intermetallic Y3In3PtCu2 in P-62m
functional: ML-r²SCAN
stiffness matrix element C12: 56 GPa

intermetallic Sc4Co3Ru in Pmmm
functional: ML-r²SCAN
stiffness matrix element C12: 58 GPa